trirutile Bi2MgO6(100) grown on tetragonal BaMoO4(001), fit 2 was studied in ML-r2SCAN+rVV10 with HSE06 band edges, where its hole barrier from Bi2MgO6 into BaMoO4 equals -0.03 eV.
Within ML-r2SCAN+rVV10 with HSE06 band edges, tetragonal LaOBr(001) grown on orthorhombic Sr3Sn2O7(100) is found to have a hole barrier from LaOBr into Sr3Sn2O7 of -2.30 eV.